The numbers that follow are not calculations or measurements: all are machine-learned estimates of what the specified method would give. Some random noise has been added.

In the ML-r2SCAN meta-GGA description of AuZn on silicon(110) with the Au_i defect at the interface (remark: an idealized interface), the segregation energy per atom (most stable interface position minus a position inside the semiconductor) is -2.0 eV.
Evaluating the segregation energy (best interface site versus semiconductor bulk, negative values favour pile-up) for one tin atom in place of a host Si atom at the interface that SiGe(100) forms with yttrium monoselenide (relaxed from COD 1538958) (remark: an idealized interface) with ML-r2SCAN meta-GGA gives about -0.2 eV.
The best-site segregation energy (interface minus semiconductor interior) that ML-r2SCAN meta-GGA assigns to an extra zinc atom between lattice sites at an interface site in the ZrCr2/silicon(100) stack (remark: an idealized interface) is -2.01 eV.
The segregation energy (best interface site versus semiconductor bulk, negative values favour pile-up) that ML-r2SCAN meta-GGA assigns to a single sodium interstitial where amorphous hafnium oxide meets silicon(100) (remark: an idealized interface; a learned potential made the glass) is -3.5 eV.
The segregation energy for one scandium atom in an interstitial position sitting between the Mo3Ge (A15) film and the germanium(100) surface (remark: an idealized interface), according to ML-r2SCAN meta-GGA, is -2.3 eV.
ML-r2SCAN meta-GGA | amorphous SiO1.22N0.52 on silicon(100) with one vanadium atom in an interstitial position at the interface (remark: an idealized interface; a learned potential made the glass) | interfacial segregation energy (energy at the preferred interface site, taking the semiconductor interior as zero) | 0.1 eV
Density functional theory with ML-r2SCAN meta-GGA puts the segregation energy (final minus initial energy as the dopant leaves the semiconductor interior for the best interface site) for tin on a host lattice site where lanthanum meets silicon(100) (remark: an idealized interface) at -0.3 eV.
ML-r2SCAN meta-GGA puts the best-site segregation energy for an interface between RhGa and silicon(100) containing antimony occupying one Si site (remark: an idealized interface) at -0.9 eV.
This section concerns an interstitial molybdenum atom at the SiGe3(001) face beneath a layer of amorphous ZrO1.71N0.19 (remark: an idealized interface; a learned potential made the glass), whose energy of segregation (dopant at the optimal interface site minus dopant in the semiconductor) in ML-r2SCAN meta-GGA is -1.6 eV.
Turning to one nitrogen atom in an interstitial position at the interface of triiron silicide (D03) on SiGe(110) (remark: an idealized interface), the ML-r2SCAN meta-GGA interface segregation energy amounts to about -1.7 eV.
Next is antimony substituting for Si sitting between the CuAl film and the silicon(110) surface (remark: an idealized interface), where ML-r2SCAN meta-GGA puts the segregation energy per dopant atom at about -1.2 eV.
The ML-r2SCAN meta-GGA number for the bulk-to-interface segregation energy of a single cobalt interstitial at the interface of SiGe(100) with an overlayer of Pd2Ge (Fe2P type) (remark: an idealized interface) is about -1.6 eV.
Checked the ML-r2SCAN meta-GGA segregation energy (best interface site versus semiconductor bulk, negative values favour pile-up) for sulfur on a host lattice site at the buried interface of ZrMo2-covered silicon(111) (remark: an idealized interface) and got about -2.4 eV.
Checked the ML-r2SCAN meta-GGA interfacial segregation energy (energy at the preferred interface site, taking the semiconductor interior as zero) for an extra aluminum atom between lattice sites sitting between the YZn (relaxed from COD 1541248) film and the silicon(110) surface (remark: an idealized interface) and got -2.7 eV.
Modelling the IrSn/germanium(100) heterointerface hosting interstitial manganese (remark: an idealized interface) with ML-r2SCAN meta-GGA, one finds that the interfacial segregation energy is -2.50 eV.
If ML-r2SCAN meta-GGA is used for one vanadium atom in an interstitial position at an interface site in the amorphous Y0.8Sr0.2O1.4/silicon(100) stack (remark: an idealized interface; a learned potential made the glass), the resulting interfacial dopant segregation energy is about 0.33 eV.
